These calculated values have been blurred a little, so none is exact

At the approximate HSE06 hybrid DFT level, the Cl_C–V_C center in 4H-SiC (P6_3mc) shows a binding energy E_b for (Cl_C–V_C)⁺³ formed from Cl_C⁺³ + V_C⁰ (positive if bound) of 1.71 eV.

At the approximate HSE06 hybrid DFT level, interstitial H next to interstitial H in monoclinic HfO2 (P21/c) shows a binding energy E_b for (H_i–H_i)⁰ formed from H_i⁻¹ + H_i⁺¹ (positive if bound) of 1.14 eV.

According to approximate HSE06 hybrid DFT, the Mg_Al–V_N center in wurtzite AlN (P6_3mc) has a binding energy E_b for (Mg_Al–V_N)⁻¹ formed from Mg_Al⁻¹ + V_N⁰ (positive if bound) of 0.32 eV.

At the approximate HSE06 hybrid DFT level, the Mg_Si–Cu_i center in low quartz (SiO2) (remark: Mg_Si–Cu_i(0) can rearrange into a lower defect; Mg_Si–Cu_i can rearrange into a lower defect) shows a binding energy E_b for (Mg_Si–Cu_i)⁰ formed from Mg_Si⁻¹ + Cu_i⁺¹ (positive if bound) of 3.92 eV.

According to approximate HSE06 hybrid DFT, the Al_Ga–C_N center in wurtzite GaN (remark: the host may rearrange around C_N(+3)) has a binding energy E_b for (Al_Ga–C_N)⁺³ formed from Al_Ga⁰ + C_N⁺³ (positive if bound) of -0.03 eV.

At the approximate HSE06 hybrid DFT level, the Be_Ga–Cl_O center in beta-Ga2O3 shows a binding energy E_b for (Be_Ga–Cl_O)⁺¹ formed from Be_Ga⁰ + Cl_O⁺¹ (positive if bound) of 0.99 eV.

At the approximate HSE06 hybrid DFT level, the Mg_Al–Zr_Al center in α-Al2O3 shows a binding energy E_b for (Mg_Al–Zr_Al)⁰ formed from Mg_Al⁻¹ + Zr_Al⁺¹ (positive if bound) of 0.66 eV.

According to approximate HSE06 hybrid DFT, the Al_Si–C_Si center in Si-I has a binding energy E_b for neutral defects (positive if bound) of 0.62 eV.